Machine-learning estimates, not calculations

Within ML-r²SCAN+rVV10, a tetragonal TbPO₄(110)/orthorhombic SnS(100) junction is found to have an interface separation energy of 0.34 J m⁻². a tetragonal Mo₃B₂(201)/orthorhombic Y₃Ge₅(001) junction was studied in ML-r²SCAN+rVV10, where its interface separation energy equals 2.78 J m⁻². Within ML-r²SCAN+rVV10, a body-centered cubic Na(110)/rhombohedral AlF₃(101̄4) junction (remark: this method failed a lab check: work of separation) is found to have an interface separation energy of 0.92 J m⁻². Within ML-r²SCAN+rVV10, a trigonal AlPO₄(101̄0)/orthorhombic AlInN₂(010) [wurtzite (10-10)] junction is found to have an interface separation energy of 1.21 J m⁻². Fddd TiSi2(111) on Cmc21 Ge2ON2(100) was studied in ML-r²SCAN+rVV10 (remark: this method failed a lab check: work of separation), where its interface separation energy equals 2.4 J m⁻². Within ML-r²SCAN+rVV10, an orthorhombic ZrSi(010)/tetragonal Ba₂ZnN₂(001) junction (remark: this method failed a lab check: work of separation) is found to have an interface separation energy of 1.09 J m⁻². a β-Co(111)/rhombohedral Ni₃C(011̄2) junction was studied in ML-r²SCAN+rVV10, where its interface separation energy equals 3.79 J m⁻². a rhombohedral perovskite LaCuO₃(011̄2)/B1 TbTe(100) junction was studied in ML-r²SCAN+rVV10, where its interface separation energy equals 4.11 J m⁻². Within ML-r²SCAN+rVV10, a high-temperature BaSiO₃(001)/orthorhombic FeSe₂(001) junction is found to have an interface separation energy of 0.94 J m⁻². Fm-3m Li2Te(111) on P-3m1 Pd3P2S8(0001) was studied in ML-r²SCAN+rVV10, where its interface separation energy equals 0.16 J m⁻². Fm-3m NaBr(100) on Pnma LaAsTe(101) was studied in ML-r²SCAN+rVV10, where its interface separation energy equals 0.37 J m⁻². Within ML-r²SCAN+rVV10, a full-Heusler Co₂FeAl(110)/Cu3Au-type NbIr₃(100) junction is found to have an interface separation energy of 5.35 J m⁻².